Estimates, from a fitted model

Each compound, then its ML-estimated energy of formation [eV/atom]
Er2O7Zr2 (Fd-3m): -3.84
MnKN: -0.35
InCo2: 0.06
SbRhSe4: -0.37
Cu3CrS3: -0.49
CdNi2O3 (Pmmn): -1.24
Rh2Zr (Fd-3m): -0.67
TlCd: -0.01
Ru2Ag: 0.27
Al6Ca: -0.16
C3W2 (P-3m1): -0.14
Sn2Sc2O7: -2.85
NCl3: 0.09
Al2Cl9Dy: -2.08
Er5S3: -1.68
Fe2Ca5: 0.05
TiBaCs2F8: -3.61
Er2Pb2O7 (Fd-3m): -2.35
As0.3B0.7S1.043: -0.42
CuGa2O4: -1.85
PtS4 (Ccce): -0.24
Ru3P: -0.32
Fe12CaO19: -1.82
Cu3Ca2O8: -1.44
NiTm2O4: -3.12
PrSn: -0.89
KTi8: 0.02
Mo2.24Pt0.76: -0.13
Ti6B2P: -0.80
Sn2Mn2Ca: -0.31
Y3PrS3OF4: -3.52
NiC: 0.16